amorphous In2O3-ZrO2-SiO2 (molar ratio 65.3:18.2:16.5) / ML-DFT-r2SCAN (remark: a learned potential made the glass) / dielectric constant κ (static): 15.9
Hf(0001) deposited on YVO4(100) / ML-r²SCAN+rVV10 with HSE06 band edges / electron injection barrier: 0.30 eV
MgMnGa2O6 (R3) / ML-r²SCAN+U (remark: without LO-TO splitting) / ω_max(Γ): 690 cm⁻¹
Mg2GeSiP4(1 0 0) slab (I-4) / ML-DFT-r2SCAN / γ_surf: 1.02 J/m2